ZnF2 in P42/mnm
functional: ML-PBEsol+U
maximum polar-mode LO frequency ω$_{LO}$: 517 cm-1

NaScSi$_{2}$O$_{6}$ in I4$_{1}$/amd, tetragonal
functional: ML-r2SCAN
maximum polar-mode LO frequency ω$_{LO}$: 1160 cm-1

BeGeAsP in Cc, monoclinic
functional: ML-r2SCAN
maximum polar-mode LO frequency ω$_{LO}$: 594 cm-1

C6H14F4N2O2Zr in P-1
functional: ML-r2SCAN
maximum polar-mode LO frequency ω$_{LO}$: 3418 cm-1

MgBe$_{2}$Se$_{3}$ in Cc, monoclinic
functional: ML-r2SCAN
maximum polar-mode LO frequency ω$_{LO}$: 532 cm-1

Sr4Pr4Br3ClO12 in P21/c
functional: ML-r2SCAN
maximum polar-mode LO frequency ω$_{LO}$: 664 cm-1

Li$_{11}$ZrIn$_{3}$N$_{8}$ in R-3m, rhombohedral
functional: ML-r2SCAN
maximum polar-mode LO frequency ω$_{LO}$: 712 cm-1

LaCu$_{3}$BiAu$_{3}$Se$_{15}$ in P-1, triclinic
functional: ML-r2SCAN and r2SCAN+rVV10
maximum polar-mode LO frequency ω$_{LO}$: 264 cm-1

NaScSe$_{2}$ in R-3m, rhombohedral
functional: ML-r2SCAN
maximum polar-mode LO frequency ω$_{LO}$: 301 cm-1

MgSc$_{4}$Ga$_{4}$Ni$_{3}$O$_{16}$ in I-4m2, tetragonal
functional: ML-r2SCAN
maximum polar-mode LO frequency ω$_{LO}$: 739 cm-1

scandium indium fluoride (ScInF6) in R3m, rhombohedral
functional: ML-r2SCAN
maximum polar-mode LO frequency ω$_{LO}$: 658 cm-1

dysprosium iron scandium sulfide (Dy3FeScS7) in P6_3, hexagonal
functional: ML-r2SCAN and HSE06
maximum polar-mode LO frequency ω$_{LO}$: 377 cm-1

Sr$_{2}$ScAlZn$_{3}$Sn$_{2}$O$_{12}$ in R3m, rhombohedral
functional: ML-r2SCAN
maximum polar-mode LO frequency ω$_{LO}$: 784 cm-1

BaCaInSbTe5 in Imm2
functional: ML-r2SCAN and r2SCAN+rVV10
maximum polar-mode LO frequency ω$_{LO}$: 204 cm-1

ZnGaON in Pca21
functional: ML-r2SCAN
maximum polar-mode LO frequency ω$_{LO}$: 727 cm-1

Al4Cd3Ga8Sb12Se3 in P3m1
functional: ML-r2SCAN and r2SCAN+rVV10
maximum polar-mode LO frequency ω$_{LO}$: 357 cm-1

LaPrTeO$_{6}$ in P312, trigonal
functional: ML-r2SCAN
maximum polar-mode LO frequency ω$_{LO}$: 696 cm-1

LiNdS$_{2}$ in Pc, monoclinic
functional: ML-r2SCAN and r2SCAN+rVV10
maximum polar-mode LO frequency ω$_{LO}$: 418 cm-1

ErTiSbO$_{6}$ in P312, trigonal
functional: ML-r2SCAN
maximum polar-mode LO frequency ω$_{LO}$: 745 cm-1

Sc$_{2}$Si$_{4}$CN$_{6}$ in P2$_{1}$/c, monoclinic
functional: ML-r2SCAN
maximum polar-mode LO frequency ω$_{LO}$: 1103 cm-1

K$_{2}$ScF$_{5}$ in C2/m, monoclinic
functional: ML-r2SCAN+U and HSE06
maximum polar-mode LO frequency ω$_{LO}$: 601 cm-1

La$_{3}$TaO$_{7}$ in C222$_{1}$, orthorhombic
functional: ML-r2SCAN
maximum polar-mode LO frequency ω$_{LO}$: 776 cm-1

FeS$_{2}$O$_{7}$ in P2$_{1}$/c, monoclinic
functional: ML-r2SCAN and HSE06
maximum polar-mode LO frequency ω$_{LO}$: 1341 cm-1

Sr$_{3}$TeSe$_{2}$ in P-3m1, trigonal
functional: ML-r2SCAN+rVV10 and r2SCAN
maximum polar-mode LO frequency ω$_{LO}$: 195 cm-1

Y$_{2}$FeSmO$_{6}$ in R-3, rhombohedral
functional: ML-r2SCAN+U and HSE06
maximum polar-mode LO frequency ω$_{LO}$: 658 cm-1

lead indium tantalate in C2/m, monoclinic
functional: ML-r2SCAN
maximum polar-mode LO frequency ω$_{LO}$: 743 cm-1

AgAuAl$_{2}$Te$_{4}$ in I-4, tetragonal
functional: ML-r2SCAN and r2SCAN+rVV10
maximum polar-mode LO frequency ω$_{LO}$: 324 cm-1

FeWSe4 in P21/c
functional: ML-r2SCAN+U and HSE06
maximum polar-mode LO frequency ω$_{LO}$: 312 cm-1

SrInF$_{6}$ in P-1, triclinic
functional: ML-r2SCAN and HSE06
maximum polar-mode LO frequency ω$_{LO}$: 575 cm-1

SrCaMnO3 in Cmcm
functional: ML-r2SCAN+rVV10 and PBEsol+U
maximum polar-mode LO frequency ω$_{LO}$: 622 cm-1

FeAu$_{2}$AlO$_{4}$ in C2/m, monoclinic
functional: ML-r2SCAN+U and HSE06
maximum polar-mode LO frequency ω$_{LO}$: 733 cm-1

Ca$_{4}$As$_{3}$O$_{3}$(BO$_{3}$)$_{3}$(CO$_{3}$) in P6$_{3}$, hexagonal
functional: ML-r2SCAN+U and HSE06
maximum polar-mode LO frequency ω$_{LO}$: 1495 cm-1